Rough figures, taken from calculations and perturbed at random.

The predicted top of the highest hop in which the guest moves for V_Ti-mediated Ta_Ti diffusion in C54 titanium disilicide (Fddd, no. 70), using approximate DFT-r2SCAN, is 4.92 eV.
The top of the highest hop in which the guest moves obtained with approximate DFT-r2SCAN for Sb migration by the vacancy mechanism in C (Fd-3m, diamond-cubic, on C's site, paired with a vacancy of C, charge -1) (remark: r2SCAN's barrier changed by -0.91 eV from the smaller supercell to the larger, so it may not be converged in the cell's size) is about 10.17 eV.
The approximate DFT-HSE06 functional places the top of the highest hop in which the guest moves for V_F-mediated O_F diffusion in orthorhombic yttrium trifluoride (Pnma, no. 62, neutral charge state) at 0.62 eV.
Method: approximate DFT-r2SCAN; property: top of the highest hop in which the guest moves; structure: Pt migration by the vacancy mechanism in Rh (Fm-3m, fcc, on Rh's site, paired with a vacancy of Rh); value: 1.6 eV.
For V_As-mediated P_As diffusion in zinc-blende gallium(III) arsenide (F-43m, no. 216, 1+ charge state), approximate DFT-HSE06 gives the top of the highest hop in which the guest moves as 3.06 eV.
What does approximate DFT-r2SCAN give for the top of the highest hop in which the guest moves of V_C-mediated B_C diffusion in rock-salt tantalum monocarbide (Fm-3m, no. 225)? 4.12 eV.
The predicted top of the highest hop in which the guest moves for Sn migration by the vacancy mechanism in GaN (P63mc, wurtzite, on Ga's site, paired with a vacancy of Ga, charge -2), using approximate DFT-r2SCAN, is about 1.02 eV.
For reference, the approximate DFT-r2SCAN top of the highest hop in which the guest moves for V_In-mediated Sn_In diffusion in bixbyite indium sesquioxide (Ia-3, no. 206, 2- charge state) is 2.97 eV.
We consider V_Mg-mediated Ni_Mg diffusion in rock-salt magnesia (Fm-3m, no. 225, 2- charge state, unpaired electrons: 2), for which the approximate DFT-HSE06 top of the highest hop in which the guest moves is about 2.03 eV.
Here the top of the highest hop in which the guest moves for V_O-mediated F_O diffusion in tetragonal stannous oxide (P4/nmm, no. 129, 1+ charge state) is given by approximate DFT-r2SCAN as 1.35 eV.
If approximate DFT-r2SCAN is used for vacancy-mediated vanadium diffusion on the silver sublattice in fcc elemental silver (Fm-3m, no. 225), the resulting top of the highest hop in which the guest moves is 1.55 eV.
Turning to Bi migration by the vacancy mechanism in SiC (P63mc, 4H, on Si's site, paired with a vacancy of Si, charge +1, unpaired electrons: 2), the approximate DFT-HSE06 top of the highest hop in which the guest moves amounts to 5.89 eV.
